Learned estimates of DFT results for real and hypothetical materials (not calculations).

ML-HSE06 run on ZrAuAs6 [R-3, no. 148] finished: predicted energy gap = 0.00 eV
ML-HSE06 run on Ba2LaNbO6 [C2/m] finished: predicted energy gap = 4.60 eV
ML-HSE06 run on C21H14N2O [I4/mmm] finished: predicted energy gap = 2.97 eV
ML-HSE06 run on Ba3Sr4Ca3As6 [Cmmm] finished: predicted energy gap = 0.06 eV